formula & space group & system & theory & remark & result \\
\hline
cubic CeO$_{2}$ (110) covered by orthorhombic Cu$_{2}$SnTe$_{3}$ (010), fit 2 & - & - & ML-r²SCAN+rVV10 & this method failed a lab check & ideal work of separation (W$_{sep}$) 0.60 J/m² \\
SrCuO$_{2}$ & Cmcm & (110) slab, from the bulk band edges & ML-r²SCAN & - & E$_{vac}$ − E$_{VBM}$ 3.12 eV \\
amorphous SiO$_{2}$–HfO$_{2}$ dielectric stack incorporating a layer of Dy–Lu–O with cation fractions of 75% Dy and 25% Lu & - & - & ML-r²SCAN & a learned potential made the glass; this method failed a lab check; the HfO2 is largely crystalline & gate threshold voltage shift -0.346 V \\
Ge$_{2}$Te$_{10}$Se$_{88}$ glass (at.%) & - & - & ML-r²SCAN & a learned potential made the glass & static dielectric constant 10.4 \\
LaSn$_{3}$/AlGaSb$_{2}$ (001) metal-semiconductor junction & - & - & ML-r²SCAN & - & γ$_{int}$ 0.04 J/m² \\
Ca$_{3}$NbCuO$_{6}$ & P6$_{3}$mc & - & ML-r²SCAN & - & bulk modulus K 107 GPa \\
Sc$_{2}$FeAu$_{8}$ & P4/mmm & - & ML-r²SCAN & - & bulk modulus K 133 GPa \\
amorphous Y0.7Zr0.3O1.65 on monolayer MoS2 & - & - & ML-r²SCAN with hybrid band edges & a learned potential made the glass; this method failed a lab check & conduction band offset of Y$_{0.7}$Zr$_{0.3}$O$_{1.65}$ with respect to MoS$_{2}$ 3.25 eV \\